Estimates for ideal, clean interfaces

{"formula": "P21/m Ir4Si5(100) on Cmcm TiSi2(010)", "xc": "ML-r²SCAN+rVV10", "work of separation (WoS) [J m-2]": 2.99}
{"formula": "Fm-3m LaTe(100) on P63/mmc Nb2AlC(10-10)", "xc": "ML-r²SCAN+rVV10", "work of separation (WoS) [J m-2]": 1.48}
{"formula": "Bi2Ir2O7(110) [Fd-3m]/Sr2GeSe4(010) [Ama2]", "xc": "ML-r²SCAN+rVV10", "remark": "this method failed a lab check: work of separation", "work of separation (WoS) [J m-2]": 1.16}
{"formula": "P63/mmc Ti3SiC2(0001) on P-3m1 Er2O2Se(0001)", "xc": "ML-r²SCAN+rVV10", "remark": "this method failed a lab check: work of separation", "work of separation (WoS) [J m-2]": 2.52}
{"formula": "VFeSb(110) [F-43m]/SrZrO3(110) [Pm-3m]", "xc": "ML-r²SCAN+rVV10", "work of separation (WoS) [J m-2]": 2.14}
{"formula": "MnAs(10-10) [P6_3/mmc]/NbGa3(001) [I4/mmm]", "xc": "ML-r²SCAN+rVV10", "work of separation (WoS) [J m-2]": 2.05}
{"formula": "NiAl(110) [Pm-3m]/LaScO3(001) [Pnma]", "xc": "ML-r²SCAN+rVV10", "remark": "this method failed a lab check: work of separation", "work of separation (WoS) [J m-2]": 1.59}
{"formula": "BaAg2(112) [Imma]/Rb2PtS2(011) [Immm]", "xc": "ML-r²SCAN+rVV10", "remark": "this method failed a lab check: work of separation", "work of separation (WoS) [J m-2]": 0.61}
{"formula": "PdTe(10-10) [P6_3/mmc]/CaO2(001) [I4/mmm]", "xc": "ML-r²SCAN+rVV10", "remark": "this method failed a lab check: work of separation", "work of separation (WoS) [J m-2]": 0.29}
{"formula": "BaZrO3(100) [Pm-3m]/RuP2(101) [Pnnm]", "xc": "ML-r²SCAN+rVV10", "work of separation (WoS) [J m-2]": 1.63}
{"formula": "CuAu(101) [P4/mmm]/Ti2GaN(0001) [P6_3/mmc]", "xc": "ML-r²SCAN+rVV10", "work of separation (WoS) [J m-2]": 4.12}
{"formula": "Ir2P(110) [Fm-3m]/Bi2Te2Se(0001) [R-3m]", "xc": "ML-r²SCAN+rVV10", "remark": "this method failed a lab check: work of separation", "work of separation (WoS) [J m-2]": 1.09}
{"formula": "Co2MnSn(111) [Fm-3m]/HoTl(111) [Pm-3m]", "xc": "ML-r²SCAN+rVV10", "work of separation (WoS) [J m-2]": 3.44}
{"formula": "ScSb(100) [Fm-3m]/Mo3B2(201) [P4/mbm]", "xc": "ML-r²SCAN+rVV10", "work of separation (WoS) [J m-2]": 2.24}
{"formula": "Ti5Si4(001) [P4_12_12]/Ni3C(10-14) [R-3c]", "xc": "ML-r²SCAN+rVV10", "work of separation (WoS) [J m-2]": 4.82}
{"formula": "P63/mmc InGaO3(0001) on Pnma Ca3AsN(110)", "xc": "ML-r²SCAN+rVV10", "work of separation (WoS) [J m-2]": 1.83}
{"formula": "Ta3AlC2(0001) [P6_3/mmc]/La2O2Te(103) [I4/mmm]", "xc": "ML-r²SCAN+rVV10", "remark": "this method failed a lab check: work of separation", "work of separation (WoS) [J m-2]": 1.72}
{"formula": "Mo(100) [Im-3m]/TaB(001) [Cmcm]", "xc": "ML-r²SCAN+rVV10", "work of separation (WoS) [J m-2]": 5.69}
{"formula": "Ni(110) [Fm-3m]/AuZn(100) [Pm-3m]", "xc": "ML-r²SCAN+rVV10", "work of separation (WoS) [J m-2]": 3.82}
{"formula": "P63/mmc NbSe2(0001) on P42/mnm Ti2N(110)", "xc": "ML-r²SCAN+rVV10", "work of separation (WoS) [J m-2]": 3.02}
{"formula": "Al(111) [Fm-3m]/GeS(001) [Pnma]", "xc": "ML-r²SCAN+rVV10", "remark": "this method failed a lab check: work of separation", "work of separation (WoS) [J m-2]": 0.45}
{"formula": "GeS(100) [Pnma]/NbBO4(110) [I4_1/amd]", "xc": "ML-r²SCAN+rVV10", "work of separation (WoS) [J m-2]": 0.26}
{"formula": "Mn2Au(001) [I4/mmm]/Hf2Si(101) [I4/mcm]", "xc": "ML-r²SCAN+rVV10", "work of separation (WoS) [J m-2]": 3.43}
{"formula": "DyH2(110) [Fm-3m]/K2S(111) [Fm-3m]", "xc": "ML-r²SCAN+rVV10", "remark": "this method failed a lab check: work of separation", "work of separation (WoS) [J m-2]": 0.41}